ML-r²SCAN with HSE06 band edges predicts that the InGaP2 (001)/Zr6FeAl2 interface (remark: this method failed a lab check) has an n-type Schottky barrier height of 0.67 eV.

ML-HSE06 predicts that PdF2 in Pbca has an estimated electronic band gap of 2.71 eV.

ML-r²SCAN+rVV10 gives the (001) surface plane of ordered Y2Se2.5S0.5 in C2/m a specific surface energy of 0.55 J/m2.

ML-r2SCAN gives Sc3Al2Co3Si5Ir2 in Pnma a free-carrier plasma frequency of 2.24 eV.